A fitted model's guesses for known or invented materials (not calculations).

When the Cl_{O} defect in RbOH·H2O in Cmc21 (Δμ at the growth limit of lowest defect ΔHf) is calculated with ML-r²SCAN with HSE06 band edges (remark: further charges may be stable), the E_form (EF at midgap) is 1.19 eV.
We ran ML-r²SCAN+rVV10 on As1 Se4 Sr1 Tl1 in P21/m (T/K = 300) and found that its κL (isotopically pure) is 0.40 W m⁻¹ K⁻¹.
We ran ML-r2SCAN on SrMgGaGe2 in I-4m2 and found that its G-modulus is 21.3 GPa.
We ran ML-r2SCAN on the (001) facet of Ge1 S2 Sc4 Se1 in P2/m and found that its γ_surf is 1.06 J/m².